Machine-learning estimates, not calculations

We ran ML-estimated r2SCAN+rVV10 on the Mo₂N(001)/LaCuOSe(100) interface (remark: this method failed a lab check: work of separation) and found that its work of separation per unit area is 1.46 J m-2.
When the Sm₂O₂Te(103)/Bi₂O₂Se(103) interface is calculated with ML-estimated r2SCAN+rVV10, the work of separation per unit area is 1.38 J m-2.
We ran ML-estimated r2SCAN+rVV10 on the Y₂C(0001)/AlSb(110) interface (remark: this method failed a lab check: work of separation) and found that its work of separation per unit area is 1.9 J m-2.
We ran ML-estimated r2SCAN+rVV10 on the AgCl(100)/Er₂O₂Se(011̄1) interface and found that its work of separation per unit area is 0.83 J m-2.
We ran ML-estimated r2SCAN+rVV10 on the Nb₂AlC(0001)/ZrTe₂(0001) interface and found that its work of separation per unit area is 2.05 J m-2.
When the Y₃Ge₅(011)/RuSb₂(010) interface is calculated with ML-estimated r2SCAN+rVV10 (remark: this method failed a lab check: work of separation), the work of separation per unit area is 1.55 J m-2.
We ran ML-estimated r2SCAN+rVV10 on the MoSi₂(110)/Sb(0001) interface and found that its work of separation per unit area is 1.71 J m-2.
We ran ML-estimated r2SCAN+rVV10 on the Ag(100)/BiO₂(111) interface (remark: this method failed a lab check: work of separation) and found that its work of separation per unit area is 1.86 J m-2.
We ran ML-estimated r2SCAN+rVV10 on the HfTe₅(021)/Re(101̄1) interface and found that its work of separation per unit area is 2.63 J m-2.
We ran ML-estimated r2SCAN+rVV10 on the Li(100)/SrCaSn(100) interface (remark: this method failed a lab check: work of separation) and found that its work of separation per unit area is 0.91 J m-2.
We ran ML-estimated r2SCAN+rVV10 on the NaYS₂(0001)/Ag₂BaSnS₄(010) interface and found that its work of separation per unit area is 0.3 J m-2.
When Nb(110) on TiSi2(010) (C54 structure) is calculated with ML-estimated r2SCAN+rVV10 (remark: this method has passed no lab check, and failed one on pairs that react), the interface separation energy is 3.93 J m-2.
We ran ML-estimated r2SCAN+rVV10 on RuAl(110) on top of matlockite-type BiOCl(001) (remark: this method failed a lab check: a work of adhesion's change between two substrates) and found that its interface separation energy is 0.51 J m-2.
We ran ML-estimated r2SCAN+rVV10 on the NiAs(101̄1)/ZrTe₃(001) interface and found that its work of separation per unit area is 1.11 J m-2.
We ran ML-estimated r2SCAN+rVV10 on the Ni(111)/Cs₂SnCl₆(111) interface (remark: this method failed a lab check: work of separation) and found that its work of separation per unit area is 0.88 J m-2.
We ran ML-estimated r2SCAN+rVV10 on the TbTe(100)/ZrGeO₄(001) interface (remark: this method failed a lab check: work of separation) and found that its work of separation per unit area is 1.18 J m-2.
When the Hf₂Ge(101)/Mg(0001) interface is calculated with ML-estimated r2SCAN+rVV10, the work of separation per unit area is 1.79 J m-2.
We ran ML-estimated r2SCAN+rVV10 on the ZnO(101̄0)/Cs₂S₃(110) interface and found that its work of separation per unit area is 0.44 J m-2.
We ran ML-estimated r2SCAN+rVV10 on the LaCuOS(102)/KMgF₃(100) interface and found that its work of separation per unit area is 0.92 J m-2.
We ran ML-estimated r2SCAN+rVV10 on Im-3m Li(100) on Pm-3m LiTl(110) and found that its work of separation per unit area is 1.13 J m-2.
When the BaHBr(001)/NaI(100) interface is calculated with ML-estimated r2SCAN+rVV10, the work of separation per unit area is 0.47 J m-2.
We ran ML-estimated r2SCAN+rVV10 on P4/nmm PbClF(001) on Pnnm FeP2(101) and found that its work of separation per unit area is 0.59 J m-2.
When the V₃Sb(110)/NbP(001) interface is calculated with ML-estimated r2SCAN+rVV10, the work of separation per unit area is 4.98 J m-2.
When the YZn(110)/TiAl₃(112) interface is calculated with ML-estimated r2SCAN+rVV10, the work of separation per unit area is 2.64 J m-2.
When the Co₂Al₉(101)/Lu(0001) interface is calculated with ML-estimated r2SCAN+rVV10, the work of separation per unit area is 3.37 J m-2.
When the LaScO₃(001)/Sr₃GeO(100) interface is calculated with ML-estimated r2SCAN+rVV10, the work of separation per unit area is 0.82 J m-2.
We ran ML-estimated r2SCAN+rVV10 on the Cd(101̄0)/Sc₂Te₃(001) interface (remark: this method failed a lab check: work of separation) and found that its work of separation per unit area is 0.53 J m-2.
When the InAs(111)A/CaMg₂Bi₂(0001) interface is calculated with ML-estimated r2SCAN+rVV10, the work of separation per unit area is 0.75 J m-2.
When the BaSnF₆(101̄0)/TlF(100) interface is calculated with ML-estimated r2SCAN+rVV10, the work of separation per unit area is 0.21 J m-2.
We ran ML-estimated r2SCAN+rVV10 on the LaN(100)/HfO₂(010) [Pbca] interface and found that its work of separation per unit area is 1.96 J m-2.
When I41md TaAs(103) on F-43m ZnSe(110) is calculated with ML-estimated r2SCAN+rVV10 (remark: this method failed a lab check: work of separation), the work of separation per unit area is 0.41 J m-2.
We ran ML-estimated r2SCAN+rVV10 on the MnGa(001)/YPt₂(111) interface and found that its work of separation per unit area is 3.74 J m-2.